Estimated by a model fitted to DFT

When a Li–W defect pair (Li_i–W_Hf) in o-hafnium dioxide in Pca2_1, #29 is calculated with ML-predicted HSE06 (remark: shallow levels aren't counted), the (-3/-5) transition level above the valence band is 5.64 eV.

We ran ML-estimated HSE06 on Be on Si's site next to Cd on Si's site in α-quartz SiO2 in P3221 (remark: shallow levels aren't counted) and found that its (-2/-3) triple acceptor level above the valence band is 4.52 eV.